Surrogate-model predictions

{"compound": "bulk 2H-WS2", "space_group": "P6_3/mmc", "system": "Sn diffusing interstitially, neutral charge state", "method": "ML-estimated DFT-r2SCAN", "migration barrier [eV]": 1.32}
{"compound": "wurtzite ZnO", "space_group": "P6_3mc", "system": "Fe diffusing interstitially, 3+ charge state", "method": "estimated DFT-HSE06", "migration barrier [eV]": 0.95}
{"compound": "zinc-blende InP", "space_group": "F-43m", "system": "vanadium diffusing interstitially, 1+ charge state", "method": "estimated DFT-r2SCAN", "migration barrier [eV]": 0.99}
{"compound": "bixbyite Y2O3", "space_group": "Ia-3", "system": "P diffusing interstitially, 3+ charge state", "method": "surrogate DFT-r2SCAN", "migration barrier [eV]": 1.73}
{"compound": "ordered ferroelectric HfZrO4", "space_group": "Pc", "system": "Au diffusing interstitially, 1+ charge state", "method": "estimated DFT-r2SCAN", "migration barrier [eV]": 1.23}
{"compound": "ZrO2", "space_group": "P42/nmc", "system": "B migration by the interstitial mechanism, tetragonal, charge +1", "method": "estimated DFT-HSE06", "migration barrier [eV]": 1.32}
{"compound": "zinc-blende ZnTe", "space_group": "F-43m", "system": "Sb diffusing interstitially, 1+ charge state", "method": "ML-DFT-r2SCAN", "migration barrier [eV]": 0.65}
{"compound": "diamond-cubic C", "space_group": "Fd-3m", "system": "Se diffusing interstitially, neutral charge state", "method": "surrogate DFT-r2SCAN", "migration barrier [eV]": 5.49}
{"compound": "4H-SiC", "space_group": "P6_3mc", "system": "Co–vacancy pair moving on the Si sublattice, 3+ charge state", "method": "ML-predicted DFT-r2SCAN", "migration barrier [eV]": 5.26}
{"compound": "rock-salt ZrN", "space_group": "Fm-3m", "system": "Zn–vacancy pair moving on the Zr sublattice", "method": "ML-estimated DFT-r2SCAN", "migration barrier [eV]": 3.39}
{"compound": "AlAs", "space_group": "F-43m", "system": "Te migration by the interstitial mechanism, zinc-blende, charge +2", "method": "ML-estimated DFT-r2SCAN", "migration barrier [eV]": 1.51}
{"compound": "hcp Ru", "space_group": "P6_3/mmc", "system": "Te–vacancy pair moving on the Ru sublattice", "method": "ML-predicted DFT-r2SCAN", "migration barrier [eV]": 2.49}